Calculated results with some random noise added

Migration of the Zr interstitial in rhombohedral YOF (2+ charge state, unpaired electrons: 2) was studied in approximate DFT-HSE06 (remark: In r2SCAN the search met a form with two or more host atoms on other elements' sites, 4.4 eV under the path's top; If the spin changes on the way, to 0 unpaired electrons, the barrier in r2SCAN could be as low as 4.44 eV; If the spin changes on the way, to 0 unpaired electrons, the barrier in HSE06 could be as low as 4.43 eV), where its migration barrier (within the (0 0 1) plane) equals 4.47 eV. Sn migration by the interstitial mechanism in HfO2 (P21/c) (monoclinic, charge 0) was studied in approximate DFT-r2SCAN, where its migration barrier (along [1 0 1]) equals 1.7 eV. Migration of the La interstitial in zincblende CdTe (3+ charge state) was studied in approximate DFT-r2SCAN (remark: The lowest form's or the saddle's largest moves, in the smaller cell and then in HSE06, add up to over 0.8 Å, so HSE06's value is less sure), where its migration barrier (in all three dimensions) equals 1.16 eV. Within approximate DFT-r2SCAN, Sn migration by the interstitial mechanism in ZnO (P63mc) (wurtzite, charge +4) (remark: r2SCAN's barrier changed by +0.32 eV from the smaller supercell to the larger, so it may not be converged in the cell's size; In r2SCAN another form that isn't compact lies up to 0.3 eV below the one that the barrier counts from) is found to have a migration barrier (within the (0 0 1) plane) of 1.83 eV. Migration of the Sb interstitial in rutile TiO2 (5+ charge state) was studied in approximate DFT-HSE06 (remark: r2SCAN's barrier changed by -0.58 eV from the smaller supercell to the larger, so it may not be converged in the cell's size), where its migration barrier (within the (0 0 1) plane) equals 1.78 eV. Migration of the W interstitial in rhombohedral LiTaO3 (6+ charge state) was studied in approximate DFT-HSE06 (remark: In r2SCAN a form with the displaced host atom further from the guest, or the host further rearranged, lies up to 0.2 eV below the lowest compact form; In r2SCAN the search met a form with two or more host atoms on other elements' sites, 3.4 eV under the path's top; The lowest form's or the saddle's largest moves, in the smaller cell and then in HSE06, add up to over 0.8 Å, so HSE06's value is less sure), where its migration barrier (in all three dimensions) equals 4.09 eV. The Y–vacancy pair moving on the In sublattice in bixbyite In2O3 (3- charge state) was studied in approximate DFT-HSE06, where its migration barrier (in all three dimensions) equals 2.28 eV.